Machine-learning estimates, not calculations

formula	theory	remark	work of separation [J/m²]
film of Ag(001) on BaO-terminated BaSnO3(001) (cubic perovskite type)	ML-estimated r2SCAN+rVV10	this method failed a lab check: a work of adhesion's change between two substrates	0.63
Sc5Ge3(0001)/PbI2(0001) [4H polytype] stack	ML-estimated r2SCAN+rVV10	this method failed a lab check: work of separation	1.43
TiTe2(0001)/HfH2(112) stack	ML-estimated r2SCAN+rVV10	-	1.4
CuAl2(110)/TiH2(101) stack	ML-estimated r2SCAN+rVV10	-	1.83
Ag3Sn(100)/Cr(100) stack	ML-estimated r2SCAN+rVV10	-	2.41
Pm-3m BaNbO3(100) on P-3m1 ZrTe2(0001)	ML-estimated r2SCAN+rVV10	-	1.14
Fddd TiSi2(001) on P-3m1 HfS2(0001)	ML-estimated r2SCAN+rVV10	this method failed a lab check: work of separation	0.7
LuTaO4(010)/BaI2(101) stack	ML-estimated r2SCAN+rVV10	-	0.35
P4132 Mo3Al2C(100) on I-42m Ag2BaGeS4(001)	ML-estimated r2SCAN+rVV10	this method failed a lab check: work of separation	2.23
YF3(010)/cubic CuI(100) stack	ML-estimated r2SCAN+rVV10	-	0.22
film of CuPd(110) on NiSi2(111) (fluorite type)	ML-estimated r2SCAN+rVV10	this method has passed no lab check, and failed one on pairs that react	3.5
As(0001)/RbAlF4(100) stack	ML-estimated r2SCAN+rVV10	this method failed a lab check: work of separation	0.21
I4/mmm KAgO(110) on Pnma GeS(001)	ML-estimated r2SCAN+rVV10	-	0.36
V3B4(112)/Ni(110) stack	ML-estimated r2SCAN+rVV10	-	4.6
NaBr(110)/HfS3(001) stack	ML-estimated r2SCAN+rVV10	-	0.2
film of CuZn(110) on TiO2(100) (rutile structure)	ML-estimated r2SCAN+rVV10	this method failed a lab check: a work of adhesion's change between two substrates	0.57
Zr3AlN(001)/WSe2(0001) stack	ML-estimated r2SCAN+rVV10	this method failed a lab check: work of separation	1.1
film of Bi(0001) on N-terminated Ti3AlN(001) (antiperovskite type)	ML-estimated r2SCAN+rVV10	this method has passed no lab check, and failed one on pairs that react	1.45
BaMg2P2(10-11)/BaHCl(101) stack	ML-estimated r2SCAN+rVV10	-	0.65
β-MoTe2(001)/ScS(100) stack	ML-estimated r2SCAN+rVV10	-	0.75
HfB2(0001)/VNi3(112) stack	ML-estimated r2SCAN+rVV10	-	5.33
TaS2(0001)/CaS(100) stack	ML-estimated r2SCAN+rVV10	this method failed a lab check: work of separation	0.42
Pd(110)/LaYO3(110) stack	ML-estimated r2SCAN+rVV10	this method failed a lab check: work of separation	1.55
Hf(0001) on BN(110) (zinc blende structure)	ML-estimated r2SCAN+rVV10	this method failed its lab check	2.8